# Surrogate-model predictions for real and hypothetical materials

crystal  symmetry  case  functional  remark  result
Ba5Al5Ge  P-6m2  (10-10) surface  ML-r²SCAN  -  surface formation energy 0.6 J/m²
monolayer PbI2 on Cu(110)  -  -  ML-r2SCAN+rVV10  -  unrelaxed separation energy per unit area 0.5 J/m²
monoclinic Pb<sub>2</sub>Ta<sub>2</sub>O<sub>7</sub> (lead pyrotantalate)  C2/c  (100) slab  ML-r2SCAN+rVV10  -  valence band maximum below the vacuum level 5.2 eV
tetragonal Sc<sub>4</sub>Ag<sub>2</sub>O  I4/mmm  -  ML-HSE  -  estimated band-gap energy 0.0 eV
CuZn(110)/1L PtS<sub>2</sub>  -  -  ML-r2SCAN+rVV10 with HSE06 band edges  this method failed a lab check  n-type Schottky barrier height 1.0 eV
monoclinic Nb<sub>2</sub>SeTe<sub>6</sub>(40-3) surface  C2/m  -  ML-r2SCAN+rVV10  -  E<sub>vac</sub> − E<sub>F</sub> 4.8 eV
Bi3Ga on amorphous ZrO2  -  -  ML-r²SCAN  a learned potential made the glass  unrelaxed interfacial separation energy per unit area 0.4 J/m²
SrAs2O6  P-31m  -  ML-r²SCAN  -  ε<sub>∞</sub> 3.2